Neural-network predictions (not calculations):

ML-DFT (r2SCAN) run on orthorhombic C9Fe2Ge3La3Mn7 (space group Amm2, orthorhombic) finished: ρ(300 K) = 133 μΩ cm
ML-DFT (r2SCAN) run on orthorhombic BiTi6Zn (space group Imm2, orthorhombic) finished: ρ(300 K) = 137 μΩ cm
ML-DFT (r2SCAN) run on BaNi3Ge2 (space group P63/mmc) finished: ρ(300 K) = 17.4 μΩ cm
ML-DFT (r2SCAN) run on ScVFe2 (space group Fm-3m) finished: ρ(300 K) = 19.6 μΩ cm
ML-DFT (r2SCAN) run on hexagonal Fe2PdTe4 (space group P63/mmc, hexagonal) finished: ρ(300 K) = 85 μΩ cm
ML-DFT (r2SCAN) run on orthorhombic CoErGe (space group Pnma, orthorhombic) finished: ρ(300 K) = 86 μΩ cm
ML-DFT (PBEsol) run on tetragonal Cu2MgSi2 (space group I4/mmm, tetragonal) finished: ρ(300 K) = 8.3 μΩ cm
ML-DFT (r2SCAN) run on orthorhombic CoErGe2 (space group Cmcm, orthorhombic) finished: ρ(300 K) = 24.7 μΩ cm
ML-DFT (PBEsol) run on trigonal AlBe9Cu3Ge3Ni16 (space group P-31m, trigonal) finished: ρ(300 K) = 11.2 μΩ cm
ML-PBEsol with spin–orbit coupling run on monoclinic Te4TiZr (space group P2/m, monoclinic) finished: ρ(300 K) = 74 μΩ cm
ML-DFT (r2SCAN) run on rhombohedral BiNiSe (space group R-3m, rhombohedral) finished: ρ(300 K) = 39.0 μΩ cm
ML-DFT (r2SCAN) run on cubic C8TiV7 (space group Fm-3m, cubic) finished: ρ(300 K) = 48 μΩ cm
ML-DFT (r2SCAN) run on orthorhombic Mn3Si (space group Pmmn, orthorhombic) finished: ρ(300 K) = 47 μΩ cm
ML-DFT (r2SCAN) run on hexagonal LaPt5 (space group P6/mmm, hexagonal) finished: ρ(300 K) = 23.8 μΩ cm
ML-DFT (r2SCAN) run on BiScSe (space group P4/nmm) finished: ρ(300 K) = 31.3 μΩ cm
ML-DFT (r2SCAN) run on orthorhombic AlPdTm (space group Pnma, orthorhombic) finished: ρ(300 K) = 28.6 μΩ cm